{"formula": "melt-quenched amorphous Hf0.58Mg0.36Ca0.06O0.647N0.622", "xc": "ML-DFT (r2SCAN)", "remark": "a learned potential made the glass", "εs": 19.2}
{"formula": "CuY2KSSe3", "sg": "P-1", "xc": "ML-r2SCAN+rVV10", "bulk modulus B0 [GPa]": 51.0}